Estimates for ideal, clean interfaces

At the ML-r2SCAN+rVV10 level, P63/mmc ScTe(10-10) on P-3m1 La2O2S(0001) (remark: this method failed a lab check: work of separation) shows a work of separation W_sep of 0.7 J/m².
At the ML-r2SCAN+rVV10 level, cubic TmMg(110)/orthorhombic Zr2Se(100) shows a work of separation W_sep of 2 J/m².
At the ML-r2SCAN+rVV10 level, Fm-3m Ni(100) on P-6m2 TaN(10-10) shows a work of separation W_sep of 3 J/m².
According to ML-r2SCAN+rVV10, hexagonal Zr3Al3C5(0001)/α-Ta(110) has a work of separation W_sep of 3.4 J/m².
At the ML-r2SCAN+rVV10 level, the interface between Ba(110) and SnO2-terminated BaSnO3(001) (remark: this method failed a lab check: a work of adhesion's change between two substrates) shows a work of separation W_sep of 2.9 J/m².
At the ML-r2SCAN+rVV10 level, the interface between Ni(001) and Al-terminated Ti3AlC2(0001) (remark: this method has passed no lab check, and failed one on pairs that react) shows a work of separation W_sep of 4.5 J/m².
According to ML-r2SCAN+rVV10, orthorhombic ZrGe2(010)/bcc V(100) has a work of separation W_sep of 3.9 J/m².
According to ML-r2SCAN+rVV10, fcc Pt(111)/trigonal Sc2C(01-11) has a work of separation W_sep of 4.3 J/m².
According to ML-r2SCAN+rVV10, Fm-3m Rh(111) on P4/mbm YB4(110) has a work of separation W_sep of 4.3 J/m².
At the ML-r2SCAN+rVV10 level, trigonal Ti2O(10-10)/M'-GdTaO4(001) (remark: this method failed a lab check: work of separation) shows a work of separation W_sep of 2.7 J/m².
At the ML-r2SCAN+rVV10 level, cubic Mg3NF3(100)/rhombohedral NiCl2(0001) shows a work of separation W_sep of 0.4 J/m².
At the ML-r2SCAN+rVV10 level, tetragonal TeO2(101)/tetragonal NiF2(100) shows a work of separation W_sep of 0.6 J/m².
At the ML-r2SCAN+rVV10 level, tetragonal Mo5Si3(100)/trigonal Nd2O2S(0001) (remark: this method failed a lab check: work of separation) shows a work of separation W_sep of 1.5 J/m².
According to ML-r2SCAN+rVV10, cubic FeRh(100)/cubic NiAl(110) has a work of separation W_sep of 3.7 J/m².
At the ML-r2SCAN+rVV10 level, hexagonal TaSi2(10-11)/orthorhombic SrCaSi(001) (remark: this method failed a lab check: work of separation) shows a work of separation W_sep of 2 J/m².
At the ML-r2SCAN+rVV10 level, cubic YZn(111)/cubic ScS(100) shows a work of separation W_sep of 1.3 J/m².
According to ML-r2SCAN+rVV10, tetragonal Sn(100)/hexagonal WC(10-11) has a work of separation W_sep of 2.7 J/m².
At the ML-r2SCAN+rVV10 level, hexagonal Co(0001)/antifluorite K2Te(110) (remark: this method failed a lab check: work of separation) shows a work of separation W_sep of 0.9 J/m².
According to ML-r2SCAN+rVV10, orthorhombic Y3Ge4(001)/hexagonal Sr(10-10) has a work of separation W_sep of 1.5 J/m².
According to ML-r2SCAN+rVV10, cubic CsAu(110)/cubic BaSnO3(100) has a work of separation W_sep of 1 J/m².
According to ML-r2SCAN+rVV10, cubic RuAl(110)/zircon-type ZrSiO4(100) (remark: this method failed a lab check: work of separation) has a work of separation W_sep of 1.1 J/m².
According to ML-r2SCAN+rVV10, the interface between Ru(0001) and LaB6(111) (remark: this method has passed no lab check, and failed one on pairs that react) has a work of separation W_sep of 3.2 J/m².
At the ML-r2SCAN+rVV10 level, Im-3m Li(110) on R-3m RbHoO2(10-14) (remark: this method failed a lab check: work of separation) shows a work of separation W_sep of 0.8 J/m².
According to ML-r2SCAN+rVV10, Pnnm Zr2Se(010) on I4/mmm Pt2Si(112) has a work of separation W_sep of 3.1 J/m².